Estimates, from a fitted model

For each compound: ML-estimated Debye θ [kelvin]; ML-estimated bulk modulus [GPa]; ML-estimated Young's modulus [GPa]
Er0.35La0.65AuIn5, 193 65 74
Eu2Mn3As2O2, 266 68 110
VRe2H4, 418 183 211
CuAs2, 296 83 105
La3Si4Pt4, 257 141 120
Ca3.4Yb0.6Bi3, 175 40.5 53
Pb0.3Sn0.7Se0.6Te0.4 (Fm-3m), 193 46.4 65
SrBe2Sb2, 297 54 77
TbSi3Pd, 379 118 163
DySb0.4Fe0.6S, 261 74 98
BaPd, 159 36.1 40.3
CaSi2(FeO4)2, 558 110 137
Ni0.92Pt0.08SrSe2 (P-3m1), 234 44.8 58
Ce3BiPdP2Ru8, 258 158 156
LaAg2CB2, 345 118 140
Ca8Al4Cu3N5, 441 72 114
Nb0.44Hf0.56 (Im-3m), 164 121 67
CuTe3.8Ir2S0.2 (P-3m1), 158 75 64
Sr2CuTe0.4Mo0.6O6, 399 127 144
As0.01P0.99F, 212 11.1 17.1
SrLa3Y3CoO11, 432 136 167
Fe2CuPt, 309 172 172
Sr3Mo4Rh4, 248 106 113
Dy(SbS2)2, 232 41.9 51